platinum barium oxide PtBaO₃ in P6₃/mmc / ML-r²SCAN+U shifted to the HSE06 gap / refractive index perpendicular to the c axis at 589 nm 2.21
Ba₄NdTe₆MoBr₂ in I4/mmm / ML-r²SCAN shifted to the HSE06 gap+SOC / refractive index perpendicular to the c axis at 589 nm 2.95